Estimated by a model fitted to DFT

## MnAl(001) [P4/mmm]/ScGe(001) [Cmcm]
surrogate r2SCAN+rVV10 results
W_sep: 2.64 J/m^2

## Zr2InN(0001) [P63/mmc]/Pd2B(101) [Pnnm]
surrogate r2SCAN+rVV10 results
W_sep: 4.48 J/m^2

## Pm-3m HoTl(100) on Fd-3m C(111)
surrogate r2SCAN+rVV10 results
remark: this method failed a lab check: work of separation
W_sep: 4.43 J/m^2

## TiB(001) [Pnma]/LaSeF(10-10) [P63/mmc]
surrogate r2SCAN+rVV10 results
remark: this method failed a lab check: work of separation
W_sep: 1.62 J/m^2